Surrogate-model predictions

We ran estimated HSE06 hybrid DFT on C substituting for B next to Re substituting for B (C_B–Re_B) in hexagonal BN and found that its complex binding energy ((C_B–Re_B) (q = -1) from C_B (q = 0) + Re_B (q = -1), energy released on pairing) is 1.32 eV.
When Fe substituting for Ga next to Hf substituting for Ga (Fe_Ga–Hf_Ga) in wurtzite GaN is calculated with ML-HSE06 hybrid DFT, the complex binding energy ((Fe_Ga–Hf_Ga) (q = 0) from Fe_Ga (q = -1) + Hf_Ga (q = +1), energy released on pairing) is 0.7 eV.
We ran estimated HSE06 hybrid DFT on Ag substituting for Si next to Se substituting for C (Ag_Si–Se_C) in 4H-SiC and found that its complex binding energy ((Ag_Si–Se_C) (q = -1) from Ag_Si (q = -3) + Se_C (q = +2), energy released on pairing) is 3.34 eV.
When Be substituting for Zr next to Te substituting for O (Be_Zr–Te_O) in ordered Hf0.5Zr0.5O2 in No. 7 (chemically ordered alloy) is calculated with estimated HSE06 hybrid DFT, the complex binding energy (neutral defects, energy released on pairing) is 4.46 eV.
When Ta migration by the interstitial mechanism in Y3Al5O12 in Ia-3d (garnet, charge +5) is calculated with surrogate r2SCAN meta-GGA, the migration barrier is 1.72 eV.
We ran ML-HSE06 hybrid DFT on F substituting for O next to Sn substituting for Hf (F_O–Sn_Hf) in HfO2 in No. 29 and found that its complex binding energy ((F_O–Sn_Hf) (q = +1) from F_O (q = +1) + Sn_Hf (q = 0), energy released on pairing) is 0.13 eV.
We ran ML-HSE06 hybrid DFT on La substituting for W next to Mg substituting for W (La_W–Mg_W) in 2H-WSe2 and found that its complex binding energy ((La_W–Mg_W) (q = -1) from La_W (q = -1) + Mg_W (q = 0), energy released on pairing) is 1.31 eV.
We ran surrogate HSE06 hybrid DFT on an aluminum–lanthanum divacancy (Va_Al–Va_La) in rhombohedral LaAlO3 in No. 167 and found that its complex binding energy ((Va_Al–Va_La) (q = -6) from Va_Al (q = -3) + Va_La (q = -3), energy released on pairing) is -1.35 eV.
When Al on Ge's site next to In on Ge's site in diamond-cubic Ge in Fd-3m is calculated with ML-estimated HSE06 hybrid DFT, the complex binding energy (Fermi energy at the valence band edge, energy released on pairing) is -0.12 eV.
We ran ML-predicted HSE06 hybrid DFT on Ga substituting for Ge next to Pd substituting for Ge (Ga_Ge–Pd_Ge) in zinc blende Si0.5Ge0.5 (chemically ordered alloy) (remark: shallow levels aren't counted) and found that its charge-state transition level (1+/0) under the CBM is 1.09 eV.
When vacancy-assisted diffusion of substitutional Fe on Be sites in wurtzite BeO (doubly negative) is calculated with estimated HSE06 hybrid DFT, the migration barrier is 2.05 eV.
We ran surrogate HSE06 hybrid DFT on Cd substituting for Ga next to Ti substituting for Ga (Cd_Ga–Ti_Ga) in cubic GaP and found that its complex binding energy ((Cd_Ga–Ti_Ga) (q = 0) from Cd_Ga (q = -1) + Ti_Ga (q = +1), energy released on pairing) is 0.47 eV.
When Cu substituting for Zr next to interstitial Zr (Cu_Zr–Zr_i) in m-ZrO2 is calculated with ML-predicted HSE06 hybrid DFT, the complex binding energy ((Cu_Zr–Zr_i) (q = +2) from Cu_Zr (q = -2) + Zr_i (q = +4), energy released on pairing) is 3.24 eV.
When Ni substituting for Ga next to Sn substituting for Ga (Ni_Ga–Sn_Ga) in monoclinic Ga2O3 is calculated with ML-estimated HSE06 hybrid DFT, the complex binding energy (neutral defects, energy released on pairing) is 3.05 eV.
We ran surrogate HSE06 hybrid DFT on C substituting for In next to Sn substituting for In (C_In–Sn_In) in cubic In2O3 and found that its complex binding energy ((C_In–Sn_In) (q = +1) from C_In (q = +1) + Sn_In (q = +1) + e⁻, energy released on pairing) is 0.16 eV.
We ran ML-predicted HSE06 hybrid DFT on F substituting for As next to Te substituting for As (F_As–Te_As) in cubic BAs in No. 216 (remark: shallow levels aren't counted) and found that its charge-state transition level (1+/0) referenced to the VBM is 1.02 eV.